# Estimates from a network trained on simulations for real and hypothetical materials (not simulated directly)

Within ML-r2SCAN+rVV10, amorphous aluminum titanium zirconium strontium oxide (Ti/(Al+Ti+Zr+Sr) = 0.31, Zr/(Al+Ti+Zr+Sr) = 0.14, Sr/(Al+Ti+Zr+Sr) = 0.09) (remark: a learned potential made the glass) is found to have a formation energy E_f of -3.34 eV atom⁻¹.

Within ML-r2SCAN+rVV10, amorphous Ga72Sc28 oxide (remark: a learned potential made the glass) is found to have a formation energy E_f of -2.50 eV atom⁻¹.

amorphous Si67Al28Hf5 oxynitride with 13% N was studied in ML-r2SCAN+rVV10 (remark: a learned potential made the glass), where its formation energy E_f equals -2.76 eV atom⁻¹.

a-LaHfON (21 at.% La, 16.5 at.% Hf, 58.1 at.% O and 4.4 at.% N) was studied in ML-r2SCAN+rVV10 (remark: a learned potential made the glass), where its formation energy E_f equals -3.60 eV atom⁻¹.

a-Al-La-O (cation ratio Al:La = 89:11) was studied in ML-r2SCAN+rVV10 (remark: a learned potential made the glass), where its formation energy E_f equals -3.30 eV atom⁻¹.

amorphous yttrium tantalum oxide (Ta/(Y+Ta) = 0.38) was studied in ML-r2SCAN+rVV10 (remark: a learned potential made the glass), where its formation energy E_f equals -3.57 eV atom⁻¹.

Within ML-r2SCAN+rVV10, amorphous phosphorus gallium oxide (Ga/(P+Ga) = 0.25) (remark: a learned potential made the glass) is found to have a formation energy E_f of -2.30 eV atom⁻¹.

amorphous lutetium hafnium silicon aluminum oxide (Hf/(Lu+Hf+Si+Al) = 0.31, Si/(Lu+Hf+Si+Al) = 0.21, Al/(Lu+Hf+Si+Al) = 0.17) was studied in ML-r2SCAN+rVV10 (remark: a learned potential made the glass), where its formation energy E_f equals -3.49 eV atom⁻¹.

Fe–Co–Nb metallic glass (54 at.% Fe, 23 at.% Co and 23 at.% Nb) was studied in ML-r²SCAN (remark: a learned potential made the glass), where its formation energy E_f equals 0.11 eV atom⁻¹.

Within ML-r2SCAN+rVV10, amorphous aluminum titanium lutetium oxide (Ti/(Al+Ti+Lu) = 0.37, Lu/(Al+Ti+Lu) = 0.25) (remark: a learned potential made the glass) is found to have a formation energy E_f of -3.41 eV atom⁻¹.

Within ML-r²SCAN, Fe–Nb–Co metallic glass (73 at.% Fe, 14 at.% Nb and 13 at.% Co) (remark: a learned potential made the glass) is found to have a formation energy E_f of 0.12 eV atom⁻¹.

Within ML-r2SCAN+rVV10, a-In–Te–Se–S (22 at.% In, 17 at.% Te, 58 at.% Se and 3 at.% S) (remark: a learned potential made the glass) is found to have a formation energy E_f of -0.27 eV atom⁻¹.

Within ML-r2SCAN+rVV10, amorphous barium niobium oxide (Nb/(Ba+Nb) = 0.45) (remark: a learned potential made the glass) is found to have a formation energy E_f of -3.12 eV atom⁻¹.

Within ML-r2SCAN+rVV10, amorphous In12Ag9Te79 (remark: a learned potential made the glass) is found to have a formation energy E_f of -0.02 eV atom⁻¹.

Within ML-r2SCAN+rVV10, amorphous hafnium zirconium yttrium oxide (Zr/(Hf+Zr+Y) = 0.31, Y/(Hf+Zr+Y) = 0.3) (remark: a learned potential made the glass) is found to have a formation energy E_f of -3.77 eV atom⁻¹.

Within ML-r2SCAN+rVV10, amorphous zinc zirconium oxide (Zr/(Zn+Zr) = 0.17) (remark: a learned potential made the glass) is found to have a formation energy E_f of -2.01 eV atom⁻¹.